SnGe2O6 [P42/mnm] by ML-r2SCAN+U => constant-volume specific heat (Cv, 298 K) 0.441 J/g·K
Cr3CeNa5Rb3F20 [P-1] by ML-r2SCAN+rVV10 => splitting between the top valence band and the next same-spin band 0.972 eV
Co3YSe6 [P1] by ML-r2SCAN+U => estimated dE_g/d ln V 1.81 eV
Na3Rb2KS3 [P-4c2] by ML-r2SCAN+rVV10 shifted to the HSE06 gap => no(589 nm) 1.92
Pd2Mg3Sr [C2/m] by ML-r²SCAN => interband ε2 at 1.25 eV 25.6
Ba3CuTa2O9 [Cmc21] by ML-r2SCAN shifted to the HSE06 gap => estimated absorption onset energy minus bandgap 0.226 eV
NbLi2O3 [C2/m] by ML-r²SCAN => vibrational free energy at 298 K 45 meV per atom
PtBa4Si3 [Pmm2] by ML-r²SCAN => product of electrical resistivity ρ and carrier mean free path λ 38.6 ×10⁻¹⁶ Ω m²
Pt4Ru2Zn3Sc11 [Pmmm] by ML-r²SCAN => N(EF) including spin-orbit coupling 0.556 per eV per atom
AgSb2S4 [C2/m] by ML-r2SCAN+rVV10 => reflectance at 450 nm 42.2 %
Ba2PtAuRh4 [Amm2] by ML-r²SCAN => largest principal plasma frequency 3.59 eV
Fd-3m Ca2Ta2O7(100) on F-43m ZnTe(111)B by ML-r2SCAN+rVV10 => interfacial dipole energy -0.26 eV
ZrSnSiO6 [C2/m] by ML-r²SCAN => density ρ 5.46 g/cc
BaAlSe3 [P21/c] by ML-r2SCAN+rVV10 => DOS effective mass m*_DOS (holes) 3.52 mₑ
ThNaCsSe3 [Cmcm] by ML-r2SCAN + SOC => spin-splitting coefficient α for conduction electrons 0.0000 eV Å
Ti2Sr3O7 [Fmm2] by ML-r2SCAN shifted to the HSE06 gap => double refraction for 589 nm light 0.041
CoAsTeO6 [P-31c], T/K = 300 by ML-r2SCAN+U => phonon frequency below which 90% of the heat is carried 215 cm^-1
AgAsOCl4 [P21/c], (001) surface by ML-r²SCAN => direction-averaged surface stress (tensile positive) 0.00 N/m
Ti12RhAl3 [P4/mmm] by ML-r²SCAN => elastic tensor component C66 75.5 GPa
Cd4Be4Mg6Se7S7 [P-1] by ML-r2SCAN shifted to the HSE06 gap => long-wavelength refractive index 2.22
GaHgCsTe3 [C2/c], Te vacancy, at the allowed chemical potentials that minimize its formation energy by ML-r2SCAN with HSE06 band edges (remark: further charges may be stable) => defect formation energy of the 0 charge state for EF at the valence band edge 1.05 eV
AuCoCrLaCa4 [Cm] by ML-r²SCAN => average sound velocity 2.10 km/s
Hf7SiO16 [Pc] by ML-r2SCAN shifted to the HSE06 gap => Vd 49.9
Pt8ZnSr3 [P42] by ML-r²SCAN => density of states at the Fermi level 0.560 per eV per atom
Y2SrO4 [Pnma] by ML-r²SCAN => index of refraction (n) 1.96
TiCoC [P42/mmc] by ML-r²SCAN => longitudinal sound velocity vL 8.09 km/s
Cmcm CaPtO3(001) on Pm-3m SrTiO3(110) by ML-r2SCAN+rVV10 => interfacial dipole energy -0.48 eV
AlRuMn4C2 [P-6m2] by ML-r²SCAN => g(EF) 0.432 per eV per atom
Ga2BaO4 [Cmcm], T/K = 300 by ML-r²SCAN => phonon frequency below which 90% of the heat is carried 240 cm^-1
PdV2Si2 [I4/mcm] by ML-r²SCAN => interband ε2 at 5 eV 10.1
HfFeSc2O6 [P21/c] by ML-r2SCAN+U => largest sphere-integrated spin magnetisation 3.40 μB
Au4IrSc14Sr3 [Immm] by ML-r²SCAN => reflectance at 633 nm 53.1 %